ML estimates for materials that may not exist (not calculations).

* TiNb2MoC4 (R-3m, no. 166): ML-r2SCAN mean field temperature 75 K
* Ag14Mn2Te9 (P-1): ML-r²SCAN+rVV10 cohesive energy with spin-orbit coupling 2.95 eV/atom
* Li4Mg2Sn3Te2O16 (C2/c): ML-r2SCAN electron mass (along c) 0.42 m_e
* InBi2ScO6 (R3, no. 146): ML-r2SCAN electronic polarisability 20.0 Å³ per formula unit